Machine-learning estimates, not calculations

At the ML-estimated HSE06 level, an Al atom occupying a Hf site paired with interstitial Be in monoclinic HfO2 shows an association energy for Al_Hf(-1) + Be_i(+2) → Al_Hf–Be_i(+1) of 1.47 eV.